A fitted model's guesses for real and hypothetical materials (not simulated directly).

Ba2La6AgNO2 (R-3m) was studied in ML-r2SCAN+rVV10, where its unscreened plasma frequency equals 2.13 eV. PrNiGa (Pnma) was studied in ML-DFT (r2SCAN), where its unscreened plasma frequency equals 2.81 eV. ScPt4Al (Cccm) was studied in ML-DFT (r2SCAN), where its unscreened plasma frequency equals 4.23 eV. Within ML-DFT (r2SCAN), CaYIn4 (Pmmm) is found to have an unscreened plasma frequency of 4.55 eV. Within ML-DFT (r2SCAN), SrYGa (Cmcm) is found to have an unscreened plasma frequency of 2.36 eV. Within ML-DFT (r2SCAN), RuSi3 (I4/mmm) is found to have an unscreened plasma frequency of 4.03 eV. Within ML-DFT (r2SCAN), Fe6CuNi4Ir2Rh2 (C2/c) is found to have an unscreened plasma frequency of 3.82 eV. Y4In12Ni2Mo (Imm2) was studied in ML-DFT (r2SCAN), where its unscreened plasma frequency equals 2.59 eV. Ni5B3 (Cmmm) was studied in ML-DFT (r2SCAN), where its unscreened plasma frequency equals 3.93 eV. Within ML-DFT (r2SCAN), W2RhPt2 (C2/m) is found to have an unscreened plasma frequency of 4.56 eV. Within ML-DFT (r2SCAN), VPd2Au2 (I4/mmm) is found to have an unscreened plasma frequency of 4.24 eV. Within ML-DFT (r2SCAN), Sr3Rh4Sn4 (Immm) is found to have an unscreened plasma frequency of 3.10 eV.